rhombohedral RbErO₂(0001)/hexagonal LaSeF(0001) by ML-r2SCAN+rVV10 (remark: this method failed a lab check) -> interface separation energy 0.49 J m⁻²
Fd-3m C(100) on Fm-3m SrF2(111), fit 3 by ML-r2SCAN+rVV10 (remark: this method failed a lab check) -> interface separation energy 0.48 J m⁻²
orthorhombic BaI₂(100)/cubic Si(110) by ML-r2SCAN+rVV10 (remark: this method failed a lab check) -> interface separation energy 0.59 J m⁻²
orthorhombic RuSb₂(010)/cubic LiBr(110), lattice match 2 by ML-r2SCAN+rVV10 (remark: this method failed a lab check) -> interface separation energy 0.27 J m⁻²
Cmcm CaAg(001) on P63/mmc BN(0001) by ML-r2SCAN+rVV10 (remark: this method failed a lab check) -> interface separation energy 0.32 J m⁻²
antifluorite Na₂Te(110)/tetragonal BaHI(001), lattice match 2 by ML-r2SCAN+rVV10 (remark: this method failed a lab check) -> interface separation energy 0.27 J m⁻²
hexagonal AuSn(0001)/cubic Si(110), lattice match 3 by ML-r2SCAN+rVV10 (remark: this method failed a lab check) -> interface separation energy 2.09 J m⁻²
tetragonal WO₃(001)/tetragonal Pb₂ZrTiO₆(110) [perovskite (100)] by ML-r2SCAN+rVV10 (remark: this method failed a lab check) -> interface separation energy 0.65 J m⁻²
monoclinic Sc₂Si₂O₇(110)/tetragonal Bi₂OS₂(001) by ML-r2SCAN+rVV10 (remark: this method failed a lab check) -> interface separation energy 0.50 J m⁻²
hexagonal MgB₂(101̄1)/trigonal GaPO₄(0001) by ML-r2SCAN+rVV10 (remark: this method failed a lab check) -> interface separation energy 2.60 J m⁻²
bcc Li(100)/C15 LuIr₂(100), lattice match 3 by ML-r2SCAN+rVV10 (remark: this method failed a lab check) -> interface separation energy 2.78 J m⁻²
tetragonal FePd(100)/hexagonal ZnO(101̄0) by ML-r2SCAN+rVV10 (remark: this method failed a lab check) -> interface separation energy 2.04 J m⁻²
hcp Tl(101̄0)/cubic SrF₂(110) by ML-r2SCAN+rVV10 (remark: this method failed a lab check) -> interface separation energy 0.35 J m⁻²
L12 HfIr₃(100)/cubic MgSe(100) by ML-r2SCAN+rVV10 (remark: this method failed a lab check) -> interface separation energy 2.08 J m⁻²
cubic SrTl(110)/trigonal GaPO₄(101̄2) by ML-r2SCAN+rVV10 (remark: this method failed a lab check) -> interface separation energy 2.38 J m⁻²
tetragonal Nb₃Si(100)/monoclinic Ca₃V₂O₈(100) by ML-r2SCAN+rVV10 (remark: this method failed a lab check) -> interface separation energy 1.88 J m⁻²